Neural-network predictions (not simulated directly).

Calculations on Ti-P-W metallic glass (16 at.% P and 6 at.% W, balance Ti) with ML-DFT-r2SCAN (remark: a learned potential made the glass) yield a ΔE_f of -0.4 eV/atom.